Machine-learning estimates, not calculations

Q: What does ML-estimated HSE06 give for an arsenic substitutional on oxygen neighboring a beryllium substitutional on indium in ZnGaInO4 (space group P2/m, monoclinic) (ordered alloy) (remark: shallow levels aren't counted)?
A: The Ec − ε(0/−) is 0.59 eV.

Task: estimate the surrogate HSE06 result for a sulfur substitutional on nitrogen neighboring an yttrium substitutional on aluminum in AlN (remark: shallow levels aren't counted).
Answer: Ec − ε(0/−) 0 eV